Estimated by a model fitted to DFT

With surrogate HSE06, we obtain for the C_Zr-Cl_O pair in monoclinic ZrO2 (P21/c) (remark: shallow levels aren't counted) a +1/-1 ionization level above the VBM of 4.05 eV.

With ML-estimated HSE06, we obtain for a complex of a bismuth atom occupying a silicon site and potassium on the silicon site in diamond cubic Si a fixed-charge binding energy (q = -1) of 1.34 eV.

Calculations on antimony on the carbon site beside a Br_C substitution in 4H-SiC with ML-HSE06 (remark: shallow levels aren't counted) yield a thermodynamic +2/+1 level above the valence band of 2.4 eV.

Calculations on substitutional P on the O site as a nearest neighbour of interstitial Li in monoclinic HfO2 (P21/c) with surrogate HSE06 yield a binding energy evaluated at the conduction band's bottom of 0.27 eV.

With estimated HSE06, we obtain for Mn on Al's site next to Mn on Al's site in wurtzite AlN (remark: shallow levels aren't counted) a +2/+1 thermodynamic level (from VBM) of 0.77 eV.

Calculations on Zr on Ga's site next to interstitial Cl in β-Ga2O3 with ML-HSE06 yield a binding energy (positive if they attract) (Fermi level at the host's own trapped hole's level) of -0.18 eV.

Calculations on As substituting for Zr paired with the Hf vacancy in HfZrO4 (Pc) (an ordered alloy) with ML-estimated HSE06 yield a fixed-charge binding energy for As_Zr(+1) + v_Hf(0) → As_Zr–v_Hf(+1) of 0.6 eV.

Calculations on a nearest-neighbor pair of a vacant Ga site and Si in place of one In atom in InGaZnO4 (P2/m) (an ordered alloy) with surrogate HSE06 yield an energy released by the reaction Si_In(+1) + v_Ga(-2) → Si_In–v_Ga(-1) of 1.04 eV.

With ML-predicted HSE06, we obtain for Na at a Si site beside C in place of one Si atom in alpha-quartz SiO2 (P3221) an energy gain upon C_Si(0) + Na_Si(-3) → C_Si–Na_Si(-3) of 1.12 eV.

Calculations on the Fe_Ga substitutional defect next to Zr occupying one Ga site in wurtzite GaN with ML-estimated HSE06 yield a binding energy for Fe_Ga(0) + Zr_Ga(+1) → Fe_Ga–Zr_Ga(+1) of 0.09 eV.

Calculations on the Au_Si-O_i complex in zinc-blende SiGe (an ordered alloy) with estimated HSE06 yield a binding energy (positive if they attract) (Fermi level at the conduction band's bottom) of 0.22 eV.

With ML-HSE06, we obtain for the Sr_Ga-Sr_Ga complex in zinc-blende GaAs (F-43m) (remark: shallow levels aren't counted) a E(0/-1) − E_VBM of 0.34 eV.

Calculations on Ta interstitial in the +2 charge state in θ-Al2O3 with ML-predicted r2SCAN yield a migration barrier of 1.58 eV.

Calculations on Nb_In + V_In complex [-1] in In2O3 (bixbyite) with ML-predicted r2SCAN yield a migration barrier of 3.13 eV.